Estimates, from a fitted model

ML-estimated formation enthalpy [eV atom⁻¹]:
MoCo4 -0.02
AlBrO -2.54
AsH4Al(CrO4)2 -1.86
MgCu -0.10
ZrCd2O4 (space group Pbam, #55) -2.38
ErCo2Ge -0.58
V3Hf -0.06
MnSbW 0.02
Lu2.5Nb1.5O6.91 -3.51
Y3Tm2N5 -2.00
Tl2ReF6 -2.15
Cs6Zn2HgBr12 -1.65
Zn2Mn3O8 (space group C2/c, #15) -1.88
Zr0.9Hf0.1Br2.87 -1.63
Pd51Hf14 -0.78
ErLi2Sn -0.57